Machine-learning estimates, not calculations

formula, space group, system, theory, remark, result
alpha-calcium fluoride, -, sodium–lithium complex (Na_i–Li_Ca), ML-HSE06, shallow levels aren't counted, trap depth Ec − Et (+/0) 8.56 eV
molybdenite (molybdenum(IV) sulfide), P63/mmc, lithium–hafnium complex (Li_i–Hf_Mo), ML-predicted HSE06, -, E_bind (energy released on pairing) for EF at midgap 0.89 eV
wurtzite GaN, P63mc, O on N's site next to interstitial Cl, estimated HSE06, -, E_bind (energy released on pairing) for EF at midgap -0.39 eV
C, Fd-3m, "Ag migration by the interstitial mechanism, diamond-cubic, charge +1", surrogate r2SCAN, -, migration barrier 2.28 eV
cubic Y2O3, Ia-3, B on Y's site next to Ti on Y's site, surrogate HSE06, -, E_bind (energy released on pairing) for B_Y′ + Ti_Y′ -> (B_Y–Ti_Y)′′ 0.61 eV
monoclinic hafnium dioxide, -, iron–zirconium complex (Fe_i–Zr_Hf), ML-HSE06, shallow levels aren't counted, trap level Et − Ev (3+/2+) 1.84 eV
4H-silicon carbide, P63mc, potassium–beryllium complex (K_C–Be_Si), ML-HSE06, shallow levels aren't counted, trap level Et − Ev (2+/+) 0.46 eV
β-silicon nitride, P63/m, iron–magnesium complex (Fe_i–Mg_Si), surrogate HSE06, -, E_bind (energy released on pairing) for Mg_Si′ + Fe_i^• -> (Mg_Si–Fe_i)^× 2.42 eV
zinc-blende ZnTe, -, "manganese hopping between interstitial positions, q = +2", ML-r2SCAN, -, migration barrier 0.62 eV
diamond-cubic germanium, Fd-3m, copper–nitrogen complex (Cu_i–N_Ge), ML-predicted HSE06, -, E_bind (energy released on pairing) for neutral pair from neutral constituents 1.48 eV
monoclinic zirconium oxide, P21/c, tin–silicon complex (Sn_Zr–Si_Zr), estimated HSE06, shallow levels aren't counted, trap level Et − Ev (0/2-) 4.02 eV
quartz (silicon dioxide), P3221, calcium–carbon complex (Ca_Si–C_Si), ML-estimated HSE06, -, E_bind (energy released on pairing) for C_Si^× + Ca_Si′ -> (C_Si–Ca_Si)′ 1.54 eV
diamond cubic silicon, -, copper–antimony complex (Cu_i–Sb_Si), ML-HSE06, -, E_bind (energy released on pairing) for Sb_Si^• + Cu_i^× + e⁻ -> (Sb_Si–Cu_i)^× 0.25 eV
wurtzite aluminum nitride, P63mc, rhenium–carbon complex (Re_Al–C_N), surrogate HSE06, shallow levels aren't counted, trap level Et − Ev (+/0) 3.07 eV
α-aluminium oxide, R-3c, chlorine–zinc complex (Cl_i–Zn_Al), ML-HSE06, shallow levels aren't counted, trap depth Ec − Et (-/2-) 3.18 eV
zinc-blende GaAs, F-43m, F on As's site next to Si on Ga's site, surrogate HSE06, shallow levels aren't counted, trap depth Ec − Et (3+/+) 1.02 eV
HfSiO4, I41/amd, C on Si's site next to Mg on Si's site, ML-estimated HSE06, shallow levels aren't counted, trap level Et − Ev (+/0) 0.85 eV
wurtzite beryllia, -, "copper hopping between interstitial positions, q = -1", estimated HSE06, -, migration barrier 0.71 eV
rutile germanium oxide, -, nitrogen–lutetium complex (N_O–Lu_Ge), ML-estimated HSE06, shallow levels aren't counted, trap level Et − Ev (2+/-) 1.12 eV
IGZO (InGaZnO4), P2/m, "manganese–hydrogen complex (Mn_i–H_i), ordered alloy phase", ML-predicted HSE06, -, E_bind (energy released on pairing) for neutral pair from neutral constituents 0.33 eV
c-indium sesquioxide, -, chlorine–carbon complex (Cl_i–C_O), estimated HSE06, -, E_bind (energy released on pairing) for EF at the CBM 0.73 eV